These calculated values have been blurred a little, so none is exact.

At the approximate r²SCAN level, the dopant segregation energy (interface minus Ge bulk) for Tl in place of Ge or Si at the interface of Ge on Si(111) (1.95×10¹⁴ per cm²) is 0.02 eV.
In the case of the As–O complex (As_{Si}–O_{C}) in 4H-carborundum (No. 186), the binding energy E_b for neutral pair from neutral constituents (positive = bound) from approximate HSE is about 2.2 eV.
With exchange and correlation described by approximate r²SCAN, the highest solute-jump saddle-point energy E_sp for diffusion of Rh-site Ag via Rh vacancies in Rh (metallic rhodium) is 1.00 eV.
The table lists the approximate r²SCAN+rVV10 interfacial work of separation for the P4/nmm Ba₂OTe(001)/Pnma ScAlO₃(100) interface as about 0.50 J m⁻².
Modelling P213 CoSi(100) on Amm2 BaTiO3(100) (remark: this method failed a lab check: a barrier's change between two metals on one substrate) with approximate r²SCAN+rVV10 with HSE06 band edges, one finds that the n-type SBH is about 0.5 eV.
If approximate r²SCAN is used for the Al₀.₂₅Ga₀.₇₅N/GaN(0001) heterojunction with an interfacial Cu interstitial (0.95×10¹⁴ cm⁻²), the resulting E(solute at interface) − E(solute in bulk Al₀.₂₅Ga₀.₇₅N) is about -0.05 eV.
When B on N's site next to B on N's site in h-BN (P63/mmc) is treated with approximate PBE0, the (0/+) CTL above the VBM is 1.33 eV.
Method: approximate r²SCAN; property: diffusion activation energy Q; structure: diffusion of W-site Mn via W vacancies in W (wolfram); value: 5.53 eV.
